Task: estimate the ML-r²SCAN+rVV10 result for a trigonal Se(10-10)/tetragonal AlGaAs2(112) [zincblende (110)] junction (remark: this method failed a lab check).
Answer: ideal work of separation (W_sep) 0.51 J/m2

Q: What does ML-r²SCAN+rVV10 give for a hexagonal Zr5Si3(0001)/rock-salt MgO(100) junction (remark: this method failed a lab check)?
A: The ideal work of separation (W_sep) is 1.09 J/m2.

Task: estimate the ML-r²SCAN+rVV10 result for I4/mmm ZrAl3(101) on Im-3m Ta(100) (remark: this method failed a lab check).
Answer: ideal work of separation (W_sep) 3.89 J/m2

Task: estimate the ML-r²SCAN+rVV10 result for P4/mmm PdHg(101) on Pnma Nb2C(100) (remark: this method failed a lab check).
Answer: ideal work of separation (W_sep) 2.93 J/m2

Q: What does ML-r²SCAN+rVV10 give for a monoclinic TiS3(001)/rhombohedral Al4C3(0001) junction (remark: this method failed a lab check)?
A: The ideal work of separation (W_sep) is 0.51 J/m2.

Q: What does ML-r²SCAN+rVV10 give for a bcc Cs(111)/cubic ThN(111) junction (remark: this method failed a lab check)?
A: The ideal work of separation (W_sep) is 0.79 J/m2.

Q: What does ML-r²SCAN+rVV10 give for a rhombohedral KSmS2(0001)/defect chalcopyrite ZnAl2Te4(100) junction (remark: this method failed a lab check)?
A: The ideal work of separation (W_sep) is 0.19 J/m2.

Q: What does ML-r²SCAN+rVV10 give for a tetragonal Ba2CaWO6(001)/TiO2(112) [I4_1/amd] junction (remark: this method failed a lab check)?
A: The ideal work of separation (W_sep) is 1.35 J/m2.

Q: What does ML-r²SCAN+rVV10 give for a hexagonal CuS(0001)/tetragonal MgF2(110) junction (remark: this method failed a lab check)?
A: The ideal work of separation (W_sep) is 0.42 J/m2.

Q: What does ML-r²SCAN+rVV10 give for a triclinic Fe3Al2Si3(001)/SiO2(100) [P4_12_12] junction, coincidence cell 3 (remark: this method failed a lab check)?
A: The ideal work of separation (W_sep) is 2.76 J/m2.

Q: What does ML-r²SCAN+rVV10 give for a fcc Ag(111)/orthorhombic Ge2ON2(010) junction (remark: this method failed a lab check)?
A: The ideal work of separation (W_sep) is 1.52 J/m2.

Task: estimate the ML-r²SCAN+rVV10 result for an orthorhombic SrCaSi(001)/tetragonal SrMoO4(101) junction (remark: this method failed a lab check).
Answer: ideal work of separation (W_sep) 1.03 J/m2